Estimated by a model fitted to DFT

Task: estimate the ML-estimated r2SCAN result for interstitial Mo atoms with charge +2 in TiO2 in P42/mnm (rutile).
Answer: long-range migration barrier 1.62 eV